Estimates from a network trained on simulations for known or invented materials:

1. AgPdF$_3$ [P2$_1$/m]: ML-r²SCAN m$_h$* 2.23 m_e
2. Ra(AsF$_6$)$_2$ [R3]: ML-r²SCAN+rVV10 m$_h$* 28.3 m_e
3. TlAgIn$_2$Cl$_8$ [R$\bar{3}$]: ML-r²SCAN+rVV10 m$_h$* 7.1 m_e
4. CsCoSe$_2$ [Immm]: ML-r²SCAN+rVV10 m$_h$* 1.43 m_e